Estimated by a model fitted to DFT

* SiC, Mn(Si) diffusing via V(Si), q = +1, 4H: ML-predicted r2SCAN migration barrier 5.5 eV